Surrogate-model predictions (not first-principles results).

| formula | symmetry | method | result |
|---|---|---|---|
| Ca2HgMg2S5 | Cm | ML-r²SCAN+rVV10 | E_coh 4.02 eV per atom |
| FrNiPS4 | I4/mcm | ML-r²SCAN+rVV10 | m*_DOS,h 8.1 m₀ |